Rb2YCl5 (rubidium yttrium chloride) (space group Pnma) by ML-hybrid DFT (HSE06) -> estimated Eg^dir 6.32 eV
double perovskite Ca2CoO6Ta by ML-r²SCAN+U -> estimated Eg^dir 2.39 eV
intermetallic Cs3Hg2SnBi (space group P2_1/m) by ML-hybrid DFT (HSE06) -> estimated Eg^dir 0.97 eV
La2Hf2O7 (lanthanum hafnium oxide) (space group P2_1/c) by ML-DFT (r2SCAN) -> estimated Eg^dir 4.59 eV
Ba4GeMn3O12 (space group R-3m) by ML-r²SCAN+U -> estimated Eg^dir 2.42 eV
U3Pd3Sb4 (uranium palladium antimonide) (space group I-43d) by ML-DFT (r2SCAN) -> estimated Eg^dir 0.32 eV
NaAuF4 (sodium gold fluoride) (space group Fddd) by ML-hybrid DFT (HSE06) -> estimated Eg^dir 4.43 eV
flinkite (AsH4Mn3O8) by ML-r²SCAN+U -> estimated Eg^dir 1.97 eV
Tl6SI4 (space group P4/mnc) by ML-r²SCAN+rVV10 -> estimated Eg^dir 1.74 eV
Cl4ORb6 (space group P1) by ML-r²SCAN+rVV10 -> estimated Eg^dir 1.78 eV
Al2Br7Ge2S2Tl (space group P-1) by ML-r²SCAN+rVV10 -> estimated Eg^dir 3.02 eV
SrRh2O4 (space group Fd-3m) by ML-hybrid DFT (HSE06) -> estimated Eg^dir 3.08 eV
B5HO13Sr3Zn2 (space group Cm) by ML-DFT (r2SCAN) -> estimated Eg^dir 4.52 eV
NaGaH4 (sodium gallium hydride) (space group Pnma) by ML-DFT (r2SCAN) -> estimated Eg^dir 5.61 eV
O3Te (space group Pbcn) by ML-hybrid DFT (HSE06) -> estimated Eg^dir 2.97 eV
Br5Ga2H5Mg2 (space group P-1) by ML-r²SCAN+rVV10 -> estimated Eg^dir 4.29 eV
K2CuMnCl6 (potassium copper manganese chloride) (space group I4/mmm) by ML-hybrid DFT (HSE06) -> estimated Eg^dir 1.44 eV
ordered Ba0.5Sr0.5Cr2O5 (space group Pmmn) by ML-r²SCAN+U -> estimated Eg^dir 0.72 eV
Ba5Co5O14 (barium cobalt oxide) (space group P-3m1) by ML-DFT (r2SCAN) -> estimated Eg^dir 0.61 eV
C8H8EuNO9 (space group P-1) by ML-r²SCAN+rVV10 -> estimated Eg^dir 0.58 eV
KRhOsO6 (space group P312) by ML-DFT (r2SCAN) -> estimated Eg^dir 0.54 eV
Ca2FeBiO5 (calcium iron bismuth oxide) (space group Pnma) by ML-hybrid DFT (HSE06) -> estimated Eg^dir 3.22 eV
HfSnO4 (hafnium tin oxide) (space group I4_1/amd) by ML-hybrid DFT (HSE06) -> estimated Eg^dir 4.46 eV
NaCa4GaAs4 (sodium calcium gallium arsenide) (space group Cm) by ML-hybrid DFT (HSE06) -> estimated Eg^dir 1.08 eV
Ba3O5SSc2 (space group P4/mmm) by ML-DFT (r2SCAN) -> estimated Eg^dir 3.25 eV
YAgSe2 (yttrium silver selenide) (space group Fmmm) by ML-DFT (r2SCAN) -> estimated Eg^dir 1.55 eV
BaMnF6 (barium manganese fluoride) (space group Pmn2_1) by ML-DFT (r2SCAN) -> estimated Eg^dir 3.32 eV
CrKP2Se6 (space group C2) by ML-r²SCAN+rVV10 -> estimated Eg^dir 1.56 eV
CsNaCl2 (space group P4/nmm) by ML-r²SCAN0 -> estimated Eg^dir 7.71 eV
BiCl2F16Sb3 (space group Cmcm) by ML-hybrid DFT (HSE06) -> estimated Eg^dir 4.94 eV
MnVO5 (manganese vanadium oxide) (space group C2/c) by ML-hybrid DFT (HSE06) -> estimated Eg^dir 2.25 eV
CsRuSeO6 (space group Imma) by ML-hybrid DFT (HSE06) -> estimated Eg^dir 1.90 eV